Estimated by a model fitted to DFT

{"compound": "rutile TiO2", "space_group": "P42/mnm", "system": "Re on Ti's site next to Se on O's site", "method": "surrogate HSE06", "binding energy (positive if they attract) (Re_Ti(+1) + Se_O(0) → Re_Ti–Se_O(+1)) [eV]": 0.2}
{"compound": "rock-salt TiC", "system": "rhenium–vacancy pair moving on the carbon sublattice", "method": "ML-r2SCAN", "migration barrier [eV]": 4.43}
{"compound": "wurtzite BeO", "space_group": "P63mc", "system": "Ti on Be's site next to interstitial vanadium (V, which isn't a vacancy)", "method": "ML-estimated HSE06", "remark": "shallow levels aren't counted", "transition level above valence band (+2/+1) [eV]": 4.43}
{"compound": "cubic Sc₂O₃", "system": "complex of a vacant scandium site and oxygen-site bromine", "method": "ML-predicted HSE06", "remark": "shallow levels aren't counted", "transition level above valence band (+1/0) [eV]": 1.41}
{"compound": "tetragonal ZrO₂", "system": "migration of the ruthenium interstitial, q = +2", "method": "ML-predicted r2SCAN", "migration barrier [eV]": 2.78}
{"compound": "wurtzite ZnO", "system": "complex of a copper interstitial defect and zinc-site tin", "method": "estimated HSE06", "binding energy (positive if they attract) (Fermi level at the conduction band's bottom) [eV]": 0.2}
{"compound": "bixbyite In₂O₃", "space_group": "Ia3̄, cubic", "system": "complex of an iron interstitial defect and indium-site potassium", "method": "ML-estimated HSE06", "binding energy (positive if they attract) (K_In(0) + Fe_i(+2) → K_In–Fe_i(+2)) [eV]": 2.03}
{"compound": "hafnon (HfSiO₄)", "system": "complex of silicon-site tin and hafnium-site aluminum", "method": "ML-predicted HSE06", "remark": "shallow levels aren't counted", "transition level above valence band (+1/0) [eV]": 0.51}